A fitted model's guesses for known or invented materials (not first-principles results)

ML-r2SCAN+rVV10 predicts that Sc4Nb8In2BiTe6Pb3 [Cmm2] has a transverse elastic wave velocity vt of 2.2 km s⁻¹.
ML-r2SCAN+U predicts that Li2Ge6O13 [C2/m] has a transverse elastic wave velocity vt of 3.7 km s⁻¹.
ML-r2SCAN predicts that Ta4ZrIn5 [P4/mmm] has a transverse elastic wave velocity vt of 2.4 km s⁻¹.
ML-r2SCAN+rVV10 gives Sr3AsSb [P21/c] a transverse elastic wave velocity vt of 2.1 km s⁻¹.
ML-r2SCAN gives Ag2LaNb2O7Cl [P4/mmm] a transverse elastic wave velocity vt of 2.4 km s⁻¹.
ML-r2SCAN gives La8CuAl2 [C2/m] a transverse elastic wave velocity vt of 1.6 km s⁻¹.
ML-r2SCAN predicts that LaZrCo2 [Amm2] has a transverse elastic wave velocity vt of 1.9 km s⁻¹.
ML-r2SCAN predicts that Sr3Tl2CuBi6As [P4mm] has a transverse elastic wave velocity vt of 1.4 km s⁻¹.
ML-r2SCAN predicts that Er3Cu2Al [P4/mmm] has a transverse elastic wave velocity vt of 2.1 km s⁻¹.
ML-r2SCAN predicts that Hf2MnNiIr2Al2 [P-4m2] has a transverse elastic wave velocity vt of 2.6 km s⁻¹.
ML-r2SCAN gives Ba4Fe3Pt [Pmm2] a transverse elastic wave velocity vt of 1.3 km s⁻¹.
ML-r2SCAN predicts that Sr2ZnH6 [P-3m1] has a transverse elastic wave velocity vt of 3.1 km s⁻¹.